Task: estimate the ML-r2SCAN+rVV10 with HSE06 band edges result for cation-ordered rock-salt Li₃NbO₄(110) on a cubic BaSnO₃(110) substrate.
Answer: conduction band lineup (Li₃NbO₄ measured from BaSnO₃) 2.8 eV

Q: What does ML-r2SCAN+rVV10 with HSE06 band edges give for ferroelectric orthorhombic HfO₂(100) on a trigonal MgO₂H₂(0001) substrate?
A: The conduction band lineup (HfO₂ measured from MgO₂H₂) is -1.5 eV.